Estimated by a model fitted to DFT

Within surrogate HSE06, a Sc atom occupying a Hf site next to Sn at a Hf site in polar orthorhombic HfO2 (remark: shallow levels aren't counted) is found to have a transition level for 0/-1 relative to the VBM of 0.74 eV. Within surrogate HSE06, a nearest-neighbor pair of interstitial Li and an As_Si substitution in α-quartz SiO2 (remark: shallow levels aren't counted) is found to have a 0/-2 thermodynamic level (from VBM) of 7.29 eV.